Crystal; Symmetry; Case; Theory; 100 × κC/(κP + κC)
YRhO3; C2; at 300 K; ML-r2SCAN; 2.9